Estimated by a model fitted to DFT

a Fm3̄m Ir(110)/R3̄c Ni₃C(101̄4) junction was studied in ML-r²SCAN+rVV10, where its separation work equals 5.53 J m-2. Within ML-r²SCAN+rVV10, a P4/mmm FePt(001)/I4/mcm Cr₅B₃(101) junction is found to have a separation work of 5.78 J m-2. an Im3̄m Mo(110)/Pnma Pt₂Ge₃(001) junction was studied in ML-r²SCAN+rVV10, where its separation work equals 3.61 J m-2. Within ML-r²SCAN+rVV10, I41/amd In2S3(001) on Cmc21 Cs2S3(010) is found to have a separation work of 0.66 J m-2. Within ML-r²SCAN+rVV10, an Im3̄m V(100)/P4₂/mnm CoGa₃(001) junction is found to have a separation work of 4.12 J m-2. a Pm3̄m HfIr₃(100)/Cmcm YGe(111) junction was studied in ML-r²SCAN+rVV10, where its separation work equals 4.59 J m-2. Within ML-r²SCAN+rVV10, a R3̄m YOF(0001)/R3̄m Ba₃Nb₂O₈(0001) junction is found to have a separation work of 0.29 J m-2. Within ML-r²SCAN+rVV10, a Pmmn CuTe(001)/Im3̄m Na(100) junction is found to have a separation work of 1 J m-2. a P3̄m1 TiTe₂(0001)/P6₃/mmc V₂GaC(0001) junction was studied in ML-r²SCAN+rVV10, where its separation work equals 2.12 J m-2. a P6₃/mmc MnSb(101̄0)/Pbcn Rh₂O₃(001) junction was studied in ML-r²SCAN+rVV10 (remark: this method failed a lab check: work of separation), where its separation work equals 2.3 J m-2. P-3m1 Zr5Te6(10-11) on Pnnm FeSe2(101) was studied in ML-r²SCAN+rVV10 (remark: this method failed a lab check: work of separation), where its separation work equals 0.77 J m-2. a Fm3̄m Co₂MnGe(111)/P6₃/mmc Ta₂AlC(0001) junction was studied in ML-r²SCAN+rVV10, where its separation work equals 5.38 J m-2.